Estimates, from a fitted model

# ML-estimated Young's modulus [GPa]; ML-estimated formation enthalpy [eV/atom]; ML-estimated melting point [K]; ML-estimated bulk modulus [gigapascals]; ML-estimated mean atomic volume [Å³ per atom]
Y2MnSnO7 220 -2.9 2028 191 11.8
YGe6 110 -0.24 862 76 20
Sc0.42Mn0.58C0.96 260 -0.42 2102 181 10.3
Eu3Hf2 40 -0.04 1237 26.8 34
Pb0.92As0.08 29 -0.02 524 37.3 30
MgMoP2 200 -0.72 1742 127 15.9
TiPt2 240 -0.8 2098 218 15.2
Nb1.28Ni1.72 210 -0.24 1614 207 13.7
Ta0.52Cu0.48 190 0.00 1682 185 15.0
Sm2BaAl2O7 240 -3.6 2022 157 12.2
Ag6O23Si10 90 -2.4 1183 90 12.3
CuCoPt2 210 -0.14 1500 218 13.4
Ti5.42Co2.58B2 [P4/mbm, tetragonal] 260 -0.51 1703 181 12.6
Si3Ni5 200 -0.49 1448 189 11.3
Dy0.1001Er0.567Yb0.667Lu0.667Si2O7 190 -3.5 2180 153 12.6
TaTi2CrP2O13 150 -2.8 1624 96 12.8
ZrZn4Mo4H6O17 120 -1.9 1204 114 10.2
Ni4Sb1.37Sn10.63 100 -0.21 913 87 21
Ti3Pd0.1Al0.9C2 300 -0.9 2460 168 12.6
Pd1.9Mn0.1Si 140 -0.67 1419 175 14.2
Sr8Ti3N9 100 -1.3 1630 80 18.1
Ta0.97H0.03 180 -0.04 2947 202 17.6
Zr1.19In2.81 130 -0.40 1448 85 22
Zr0.85Sc0.15 100 -0.08 1781 84 23